At the ML-r2SCAN+rVV10 with HSE06 band edges level, cubic BaSnO3(100) with a hexagonal Pd2Si(0001) overlayer (remark: this method failed a lab check) shows an electron barrier of -0.19 eV.

According to ML-r2SCAN+rVV10 with HSE06 band edges, cubic BaS(100) with a hexagonal Re(10-11) overlayer (remark: this method failed a lab check) has an electron barrier of 0.21 eV.